Estimates for ideal, clean interfaces

Calculations on a Pd3S (001) [Cmcm]/GaSe (0001) [P-6m2] junction with ML-predicted r²SCAN+rVV10 (remark: this method failed a lab check: work of separation) yield a work of interfacial separation of 0.86 J/m². With ML-predicted r²SCAN+rVV10, we obtain for a CaSO4 (001) [Cmcm]/Th2N2Te (101) [I4/mmm] junction a work of interfacial separation of 0.56 J/m². With ML-predicted r²SCAN+rVV10, we obtain for a TaB2 (10-12) [P6/mmm]/VN (100) [Fm-3m] junction a work of interfacial separation of 2.49 J/m². Calculations on a Nb5Te4 (110) [I4/m]/PtSe2 (0001) [P-3m1] junction with ML-predicted r²SCAN+rVV10 yield a work of interfacial separation of 0.4 J/m². Calculations on Pb(111) on C(111) (diamond structure) with ML-predicted r²SCAN+rVV10 (remark: this method failed its lab check) yield a work of separation (WoS) of 0.6 J/m². Calculations on a TaMoN (001) [P4/nmm]/MoTe2 (0001) [P63/mmc] junction with ML-predicted r²SCAN+rVV10 (remark: this method failed a lab check: work of separation) yield a work of interfacial separation of 0.89 J/m². With ML-predicted r²SCAN+rVV10, we obtain for the interface between Li (110) and Ti-terminated Ti2SC (0001) (211 MAX type) (remark: this method has passed no lab check, and failed one on pairs that react) a work of separation (WoS) of 2.15 J/m². With ML-predicted r²SCAN+rVV10, we obtain for Fm-3m LiBr(100) on F-43m ZnTe(110) a work of interfacial separation of 0.16 J/m². Calculations on an Ag3Sn (001) [Pmmn]/CaO2H2 (0001) [P-3m1] junction with ML-predicted r²SCAN+rVV10 (remark: this method failed a lab check: work of separation) yield a work of interfacial separation of 0.36 J/m². With ML-predicted r²SCAN+rVV10, we obtain for the interface between Sc (0001) and TiB (210) (FeB type) (remark: this method has passed no lab check, and failed one on pairs that react) a work of separation (WoS) of 3.29 J/m². Calculations on an Y2Ti2O7 (100) [Fd-3m]/RbBr (100) [Fm-3m] junction with ML-predicted r²SCAN+rVV10 yield a work of interfacial separation of 0.64 J/m². Calculations on a Pt5Se4 (001) [P21/c]/BiPO4 (10-10) [P3121] junction with ML-predicted r²SCAN+rVV10 (remark: this method failed a lab check: work of separation) yield a work of interfacial separation of 0.46 J/m². Calculations on a PbF2 (111) [Fm-3m]/ThS2 (001) [Pnma] junction with ML-predicted r²SCAN+rVV10 yield a work of interfacial separation of 1.11 J/m². Calculations on a Hf (10-11) [P63/mmc]/ZrSi2 (021) [Cmcm] junction with ML-predicted r²SCAN+rVV10 yield a work of interfacial separation of 3.58 J/m². With ML-predicted r²SCAN+rVV10, we obtain for the interface between Cd (0001) and RuO2 (110) (rutile type) (remark: this method has passed no lab check, and failed one on pairs that react) a work of separation (WoS) of 1.4 J/m². With ML-predicted r²SCAN+rVV10, we obtain for a NbPd3 (112) [I4/mmm]/CdCl2 (0001) [R-3m] junction (remark: this method failed a lab check: work of separation) a work of interfacial separation of 0.54 J/m².